compound  symmetry  case  theory  distance of the deepest charge transition level from the closer band edge [eV]
ordered CaSe$_{0.5}$Te$_{0.5}$  R-3m, no. 166  silicon replacing tellurium  ML-r2SCAN+rVV10, against HSE06's band edges  1.0
Si$_3$N$_4$ (silicon nitride)  P6$_3$/m, no. 176  carbon replacing nitrogen  ML-r2SCAN, against HSE06's band edges  2.6
CdBeSe$_2$  I-42d, no. 122  arsenic replacing selenium  ML-r2SCAN, against HSE06's band edges  1.2
ordered Ga$_{0.875}$Al$_{0.125}$P  F-43m, no. 216  beryllium replacing aluminum  ML-r2SCAN, against HSE06's band edges  0.16
YAl7N8  Cm  Mn on Al's site  ML-r2SCAN, against HSE06's band edges  2.2
ordered ZnSe$_{0.875}$S$_{0.125}$  F-43m, no. 216  gold replacing zinc  ML-r2SCAN, against HSE06's band edges  1.1
Al$_8$P$_7$N  P-1, no. 2  lanthanum replacing aluminum  ML-r2SCAN, against HSE06's band edges  0.41
Cu2ZnSiTe2Se2  C2  Na on Zn's site  ML-r2SCAN, against HSE06's band edges  0.15
SrSb2Te4  P21/m  interstitial H  ML-r2SCAN, against HSE06's band edges  0.31
SiC (silicon carbide)  P6$_3$mc, no. 186  gold replacing silicon  ML-r2SCAN, against HSE06's band edges  1.4
Cs$_2$Te (cesium telluride)  Pnma, no. 62  antimony replacing tellurium  ML-r2SCAN+rVV10, against HSE06's band edges  1.1
Ca$_3$Al$_3$SbSi$_2$O$_{14}$  P321, no. 150  hydrogen in an interstitial position  ML-r2SCAN, against HSE06's band edges  1.5